Learned estimates of DFT results for known or invented materials.

Sn₃AlBa₂ (Cm) | ML-DFT (r2SCAN) | plasma energy ħω_p: 2.68 eV
HfSc₈N₆ (R3̄) | ML-DFT (r2SCAN) | Drude plasma frequency calculated with r2SCAN: 3.11 eV
Ni₈Co₁₅B₆ (Fm3̄m) | ML-DFT (r2SCAN) | plasma energy ħω_p: 2.64 eV
BaSb5Au2 (Immm) | ML-DFT (r2SCAN) | plasma energy ħω_p: 4.52 eV